bilayer Nb2PdSe6 | ML-r2SCAN+rVV10 (remark: this method failed a lab check) | work of separation W_sep 0.35 J/m^2